Estimated by a model fitted to DFT

[ML-estimated r2SCAN+rVV10] Pt(100)/Cu₂SiSe₃(010) interface (remark: this method failed a lab check: work of separation): W_sep = 2.54 J/m^2
[ML-estimated r2SCAN+rVV10] I41md NbAs(001) on Cmc21 K2S3(010) (remark: this method failed a lab check: work of separation): W_sep = 2.98 J/m^2
[ML-estimated r2SCAN+rVV10] MgTiO₃(0001)/BaI₂(001) interface: W_sep = 0.71 J/m^2
[ML-estimated r2SCAN+rVV10] YP(100)/TiO(201) interface: W_sep = 1.59 J/m^2
[ML-estimated r2SCAN+rVV10] P42/mnm CoGa3(100) on Pm-3m KMgF3(100) (remark: this method failed a lab check: work of separation): W_sep = 0.59 J/m^2
[ML-estimated r2SCAN+rVV10] YMg(110)/HfSe₂(0001) interface (remark: this method failed a lab check: work of separation): W_sep = 1.42 J/m^2
[ML-estimated r2SCAN+rVV10] ScPd₃(111)/SnO₂(101) interface (remark: this method failed a lab check: work of separation): W_sep = 2.46 J/m^2
[ML-estimated r2SCAN+rVV10] MgAg(110)/InGaSb₂(001) [zincblende (100)] interface (remark: this method failed a lab check: work of separation): W_sep = 1.11 J/m^2
[ML-estimated r2SCAN+rVV10] Im-3m K(100) on Cmcm KCuO2(010) (remark: this method failed a lab check: work of separation): W_sep = 0.7 J/m^2
[ML-estimated r2SCAN+rVV10] Cmcm Zr3AlN(010) on Pm-3m BaMoO3(110): W_sep = 2.8 J/m^2
[ML-estimated r2SCAN+rVV10] CdSnAs₂(110)/AgAlTe₂(110) interface: W_sep = 1.06 J/m^2
[ML-estimated r2SCAN+rVV10] Hf₅Ge₃(0001)/ZrPtGe(001) interface: W_sep = 3.92 J/m^2